Rough figures, taken from calculations and perturbed at random.

Approximate HSE06 predicts the metastable (+2/+3) defect level below the bottom of the conduction band for V(O)–V(O) in Si2N2O (Cmc21) to be 6.74 eV.
Here the migration barrier in the (0 0 1) plane for Cl migration by the interstitial mechanism in InGaAs2 (P-4m2, ordered zinc-blende, charge +1) is given by approximate HSE06 as 1.27 eV.
For the ΔE_seg (GaAs bulk → interface) for the Sn-for-Al or Sn-for-Ga substitution at the heterointerface of AlAs on (001)-oriented GaAs (areal density 1.56 × 10¹⁴ cm⁻²), the approximate HSE06 value is 0.0 eV.
Modelling B substituting for Ga at the InAs/GaSb(001) heterointerface (areal density 1.33 × 10¹⁴ cm⁻²) with approximate r2SCAN, one finds that the relative energy (Ga site in bulk-like GaSb vs. main interface site) is -0.04 eV.
Within approximate HSE06, the metastable (-2/-1) defect level below the bottom of the conduction band for N(i)–F(O) in m-HfO2 (remark: F_O–N_i(-2) can rearrange into a lower defect; F_O–N_i can rearrange into a lower defect) comes to about 2.97 eV.
The migration energy (Em) for three-dimensional transport for interstitial phosphorus (P(i)) diffusion in magnesium oxide (MgO) (Fm-3m, rock-salt, q = -1), according to approximate r2SCAN, is about 1.14 eV.
In the case of Ti migration by the vacancy mechanism in Pt (Fm-3m, fcc, on Pt's site, paired with a vacancy of Pt) (remark: The lowest form has the vacancy as far from the guest as the definition allows, so they may repel, and be kept together only by the definition), the E_bind of the vacancy-impurity complex (attractive if > 0) from approximate r2SCAN is about 0.0 eV.
The approximate HSE06 data give the (-4/-2) defect level below the bottom of the conduction band for Mg(Hf)–Mg(Hf) in ordered Hf0.5Zr0.5O2 (Pc, alloy in an ordered configuration) (remark: the host may rearrange around Mg_Hf–Mg_Hf(-2); Mg_Hf–Mg_Hf(-4) can rearrange into a lower defect; Mg_Hf–Mg_Hf(-4) may not be converged) as about 3.65 eV.
The segregation energy at the most favourable site for ruthenium containing dissolved rhenium at 800 kelvin, according to approximate r2SCAN, is about 0.13 eV.
Note that the approximate HSE06 binding energy (neutral defects, positive if bound) for F(O)–F(O) in B4 ZnO is about -0.07 eV.
The approximate r2SCAN+rVV10 with HSE06 band edges value of the barrier height for holes going from GaN to CeO2 for hexagonal GaN(0001)A/CeO2(111) is 0.8 eV.
The approximate PBE0 functional places the (-1/0) defect level above the top of the valence band for Ti(Hf)–F(O) in monoclinic HfO2 at 5.5 eV.
Within the approximate r2SCAN approximation, the Em (3D, upper bound) for C migration by the interstitial mechanism in La2O3 (P-3m1, hexagonal, charge +4) (remark: The lowest form's or the saddle's largest moves, in the smaller cell and then in HSE06, add up to over 0.8 Å, so HSE06's value is less sure) takes the value about 1.94 eV.
